According to ML-r2SCAN+rVV10, copper(001) bonded to baddeleyite-type zirconia(001) (remark: this method failed a lab check) has a work of separation of 1.20 J/m².

According to an ML model of the study of a defect (r2SCAN+rVV10, against HSE06's band edges), interstitial H in PbF2 in Pnma (remark: further charges may be stable) has a defect's formation energy in mid-gap, under the growth that favours it of 1.23 eV.

At the ML-r2SCAN level, a crystalline TaAlN2 electrode on amorphous hafnium oxide (remark: a learned potential made the glass; this method failed a lab check) shows an effective work function of 3.94 eV.

According to ML-r2SCAN, amorphous (Al2O3)0.44(Sc2O3)0.39(Y2O3)0.17 (remark: a learned potential made the glass) has a formation energy of -3.42 eV/atom.

At the ML-r2SCAN+rVV10 level, Ca3Bi2Sb in P63/mcm shows an energy of formation of -0.96 eV per atom.

According to ML-r2SCAN and r2SCAN+rVV10, TiMgS2 in P6_3/mmc has an electronic permittivity of 13.2.

According to ML-r2SCAN, without spin-orbit coupling, over all directions, NiZn4InGaO8 in R3m has a mean electron mass of 0.263 electron masses.

According to ML-r2SCAN, SrLa23Al72 in P-6m2 has a bulk modulus of 70 GPa.

According to ML-r2SCAN+rVV10, the (2-11) surface of K3ZnSbO5 in P-1 has an ionization potential of 3.87 eV.

At the ML-r2SCAN level, Co3Zn2Er4Si5 in P6_3 shows a plasma frequency of 2.04 eV.

At the ML-r2SCAN+rVV10 level, the platinum ditelluride–1L-HfSe2 interface shows a unrelaxed work of separation of 0.26 J/m².

According to ML-r2SCAN, NpSr2O5 in P-1 has a bulk modulus of 88 GPa.